The numbers that follow are not calculations or measurements: all are machine-learned estimates of what the specified method would give. Some random noise has been added.

For the Cd–O complex (Cd_Zn–O_i) in ZnO (zinc(II) oxide), the binding energy (positive if they attract) (between neutral defects) at the estimated HSE06 level of theory is 0.1 eV.
For interstitial Cr placed at the TiOs-on-Si (111) interface (remark: an idealized interface), the bulk-to-interface segregation energy expected from estimated r²SCAN is -2.04 eV.
For the S-on-Si substitution at the interface that SiGe (110) forms with TiAl (remark: an idealized interface), the segregation energy per dopant atom at the estimated r²SCAN level of theory is -2.6 eV.
Turning to Ni (111) bonded to N-terminated Ta2N (-12-11) with 0.58 ML of Mg in between (remark: not checked against measurements), the estimated r²SCAN interfacial work of separation amounts to 2.4 J/m^2.
The predicted cluster binding energy (isolated neutral vacancy and dopants minus the neutral cluster) for a dopant-vacancy complex of composition SBe2V in diamond-cubic Ge (Fd-3m), using estimated HSE06, is 3.53 eV.
